Ti3Al on amorphous SiO2; ML-r2SCAN (remark: a learned potential made the glass; this method failed a lab check); effective work function 3.88 eV
C12H16CuN2O8 (space group P-1); ML-r²SCAN+rVV10; bulk modulus 21.1 GPa
(Ge0.82Ti0.18)O2 glass; ML-r2SCAN (remark: a learned potential made the glass); estimated bandgap with tail states 3.64 eV
silicon-antimony glass (82 at.% Si and 18 at.% Sb); ML-r²SCAN+rVV10 (remark: a learned potential made the glass); mass density ρ_m 3.89 g cm⁻³
BaTiAs2 (space group I-4m2); ML-r2SCAN; mean linear CTE at 300 K 11.0 10⁻⁶/K
AlSb/In0.5Al0.4375Ga0.0625As on InP(110); ML-HSE06 + spin-orbit coupling (remark: this method failed a lab check); valence band lineup (first layer measured from the second layer) 0.75 eV
V3Sb/aluminum phosphide (001) interface; ML-r²SCAN with HSE06 band edges (remark: this method failed a lab check); n-type SBH 0.67 eV
La19.4Zr17.2O63.4 glass; ML-r²SCAN+rVV10 (remark: a learned potential made the glass); mass density ρ_m 5.89 g cm⁻³
Ni7Zr4As(001) surface (space group P4/mmm); ML-r2SCAN; electron work function 4.91 eV
Lu2Ni2B2CN (space group P4/mmm); ML-r2SCAN; rigidity modulus 107 GPa
Ag2Be17S18 (space group P-421m); ML-HSE06; static relative permittivity 7.6
Sn2GeO4 (space group P21/c), missing Sn atom, optimal growth conditions for forming the defect; ML-r²SCAN with HSE06 band edges (remark: further charges may be stable); formation energy with the Fermi level at midgap 1.26 eV
V16Si15As (space group Cm); ML-r2SCAN; bulk modulus 187 GPa
Mg4Sb3 (space group R-3m); ML-rev-vdW-DF2; estimated band gap 0.00 eV
stack with a mixed oxide of tungsten (75%) and calcium (25%) between amorphous SiO2 and amorphous HfO2; ML-r2SCAN (remark: a learned potential made the glass; this method failed a lab check; the HfO2 is largely crystalline); shift in threshold voltage -0.373 V
MgNi2In (space group Fm-3m); ML-r2SCAN; formation energy -0.18 eV per atom
Ba3Al2Zn6Ni2 (space group R-3m); ML-r2SCAN; plasma frequency ω_p 3.18 eV
Cs3WN3 (space group Cmcm); ML-r2SCAN; electron band mass 0.70 m_0
Pt (space group Fm-3m), dilute Ga impurity; ML-r2SCAN; impurity solution energy relative to its pure element -1.84 eV
Yb2AlRuO6 (space group P-1); ML-r²SCAN+U; formation energy -2.86 eV per atom
Zr12In3Ru (space group P4/mmm); ML-r2SCAN; bulk modulus 104 GPa
In (space group Fm-3m), dilute P solute; ML-r2SCAN; impurity solution energy relative to its pure element 0.86 eV
RbInAs3 (space group P21/c); ML-HSE06; estimated band gap 1.47 eV
Ni2Cu4InSb (space group P-4m2); ML-r²SCAN+rVV10; estimated band gap 0.00 eV
La2ZnSi (space group Imm2); ML-r2SCAN; plasma frequency ω_p 2.47 eV
amorphous Sb34Se50Te16; ML-r²SCAN+D3 (remark: a learned potential made the glass); estimated band gap (tail states excluded) 1.13 eV
Si24.6Sr17.8O38.6N19 glass; ML-HSE06 (remark: a learned potential made the glass); estimated bandgap with tail states 3.98 eV
Cmcm ZrGe2(001) on Fm-3m Cs2SnCl6(111); ML-r²SCAN+rVV10 with HSE06 band edges (remark: this method failed a lab check); n-type SBH 0.29 eV
cubic barium fluoride (111) covered by cubic sodium fluoride (100), lattice match 2; ML-r²SCAN+rVV10 (remark: this method failed a lab check); separation work 0.32 J/m2
Ni3MnO4 (space group Pm-3m), (210) surface; an ML model of the study of adsorption in HSE06 (starting from r²SCAN's structures); adsorption energy E_ads of COOH calculated with the HSE06 hybrid functional -1.01 eV
bilayer LiTa2S4; ML-r²SCAN+rVV10 (remark: this method failed a lab check); interfacial work of separation 0.395 J/m2
AgSc5Se8 (space group F-43m); ML-r²SCAN+rVV10; rigidity modulus 16.4 GPa